## gallium(010) on a lanthanum gallate (120) (orthorhombic perovskite type) substrate
ML-r²SCAN+rVV10 results
remark: this method failed a lab check
Young contact angle θ_Y: 100 degrees